Approximate values from a learned model for known or invented materials (not first-principles results).

[ML-r²SCAN+rVV10] non-crystalline silicon yttrium aluminum hafnium oxide (Y/(Si+Y+Al+Hf) = 0.34, Al/(Si+Y+Al+Hf) = 0.18, Hf/(Si+Y+Al+Hf) = 0.14) (remark: a learned potential made the glass): elastic modulus (E) = 105 GPa
[ML-r²SCAN+rVV10] amorphous Bi59Si21Co20 oxide (remark: a learned potential made the glass): elastic modulus (E) = 53 GPa
[ML-r²SCAN+rVV10] non-crystalline AlLaZnBON (22.5 at.% Al, 13.8 at.% La, 7.3 at.% Zn, 2.3 at.% B, 31.9 at.% O and 22.2 at.% N) (remark: a learned potential made the glass): elastic modulus (E) = 107 GPa
[ML-r²SCAN+rVV10] amorphous Mg47K37As16 oxide (remark: a learned potential made the glass): elastic modulus (E) = 54 GPa